formula, symmetry, system, method, remark, result
Ni3Ge on ZnO(000-1), -, -, ML-r²SCAN, -, interface energy 1.6 J/m2
Cs2NaVBr6, Fm-3m, -, ML-HSE, -, predicted bandgap energy 2.6 eV
BaSr3N2Br2, R-3m, -, ML-r²SCAN, -, optical dielectric constant calculated with r2SCAN 4.7
P6/mmm VB2(10-11) on P-4m2 AlInP2(001) [zincblende (100)], -, -, ML-r²SCAN+rVV10, this method failed a lab check, work of separation 1.3 J/m2
cubic Mg3GaN, "Pm-3m, no. 221", -, ML-r²SCAN+rVV10, -, predicted bandgap energy 0.0 eV
cubic manganese, "I-43m, no. 217", dilute Cu dopant, ML-r²SCAN, -, heat of solution with respect to the pure elemental solute -0.1 eV
tetragonal CsGa2TaO6, "I4_1/a, no. 88", -, ML-HSE, -, heat of formation -2.3 eV atom⁻¹
SrCa2OsO5, Immm, (012) surface, ML-r²SCAN, -, surface formation energy 1.2 J/m2